ML estimates.

1. tetragonal CdMgSi2As4 (I-4): ML-r2SCAN+rVV10 (remark: without LO-TO splitting) highest phonon wavenumber at q = 0 (without LO–TO splitting) 398 1/cm
2. orthorhombic thionyl fluoride (Pmn21): ML-r2SCAN+rVV10 E_form -1.63 eV/atom
3. Si0.5625Ge0.4375/Si0.125Ge0.84375Sn0.03125 on Si0.25Ge0.75(001): ML-HSE06+SOC (remark: this method failed a lab check) conduction band lineup (Si0.125Ge0.84375Sn0.03125 measured from Si0.5625Ge0.4375) 0.37 eV
4. ScAlTeO6 (P-31c), Au on Sc's site, in the growth that favours it most: ML-r2SCAN with HSE06 band edges (remark: further charges may be stable) midgap formation energy 2.04 eV
5. Ni3GeS5 (P3m1): ML-r2SCAN+rVV10 ωp 2.28 eV
6. triclinic Bi2Mo2O13Te2(1 2 1) surface (P-1): ML-DFT (r2SCAN) ionization potential (IP) 6.99 eV
7. LiBi4Te7 (P-3m1): ML-r2SCAN, from the Fermi surface mean free-carrier plasma frequency ωpl 1.75 eV
8. monoclinic Pt3Si(10-1)/monoclinic AlNbO4(20-1): ML-r2SCAN+rVV10 (remark: this method failed a lab check) W_sep 1.02 J/m^2
9. amorphous SiO2/HfO2 with an oxide layer of 50% Ce and 50% In, at 3.6×10¹⁴ cations/cm²: ML-DFT (r2SCAN) (remark: a learned potential made the glass; this method failed a lab check; the HfO2 is largely crystalline) threshold voltage shift -0.341 V
10. monoclinic Sn6Al2NbLa5 (C2/m): ML-DFT (r2SCAN) E_form -0.70 eV/atom
11. cubic NaCl(100)/cubic MgAl2O4(100): ML-r2SCAN+rVV10 (remark: this method failed a lab check) W_sep 0.85 J/m^2
12. orthorhombic InZn2NS2 (Imm2), Li on the Zn site, in the growth that favours it most: ML-r2SCAN+rVV10 with HSE06 band edges (remark: further charges may be stable) midgap formation energy 1.27 eV
13. monoclinic GaScPr2O6 (P21/c): ML-DFT (r2SCAN) me* 1.80 m0
14. trigonal SrGeTe3 (P-31m), at 300 K: ML-r2SCAN+rVV10 phonon thermal conductivity of the isotopically pure crystal 0.91 W/(m K)
15. Na(110) on MoB(110) (α-MoB structure): ML-r2SCAN+rVV10 (remark: this method failed a lab check) W_sep 1.43 J/m^2
16. orthorhombic MnHgF4 (Pnc2): ML-r2SCAN+U me* 0.48 m0